Estimates, from a fitted model

For each compound: ML-estimated band gap [electronvolts]; ML-estimated Debye temperature [K]
YAsO3 | 3.9 381
BaNd2MnNiO7 | 1.7 386
V2S0.02O4.98 | 2.2 449
Gd2H15B2C11AuO2 | 3.0 289
In$_8$Te$_{12.26}$S$_{2.74}$ | 1.1 164
Sn$_{0.75}$Pb$_{0.25}$S$_2$ | 1.7 221
CaCr$_3$Pb$_2$N$_8$ | 1.1 359
SrCeAgS$_3$ | 2.1 259
Cr$_{0.3708}$In$_{0.5562}$Te | 0.28 164
tantalum(V) iodide | 1.3 99.3
Zn$_{0.2}$Ga$_{0.8}$Sb$_{0.8}$Te$_{0.2}$ | 0.9 259
Na2Mo3Se3O16 | 3.2 316
Al$_2$InBrO$_4$ | 4.4 441
LiSb$_{0.8}$Al$_{0.2}$Se$_2$ | 1.1 211
CuRhSnS$_{3.9}$Te$_{0.1}$ | 0.9 293
TlY$_2$AgSe$_4$ (Cmcm, orthorhombic) | 1.6 204
Na$_2$Cd(SnS$_3$)$_2$ | 2.6 197
RbBiS$_3$ | 1.6 171
Li$_{17}$NdSiGe$_2$O$_{16}$ | 6.0 630
Ge$_{0.86}$Sn$_{0.14}$O$_2$ | 4.4 607
Cs$_2$SnCl$_{5.58}$Br$_{0.42}$ | 4.3 131
CsInPdS4 | 1.8 177
SbTe2 | 0.32 157
HoSeS (Pnma, orthorhombic) | 1.4 265
NdTiNbO$_6$ | 3.5 467
LiCaAs | 1.8 386
Rb$_2$Ge$_2$Se$_5$ | 2.1 146
ZrCd$_2$In$_4$S$_{10}$ | 2.0 248
SrTi$_4$O$_9$ | 3.2 557
HoHg2TeHO4 | 2.4 189
Cs$_2$TlSbF$_6$ | 3.9 156
K2PdI5.8Cl0.2 | 1.2 111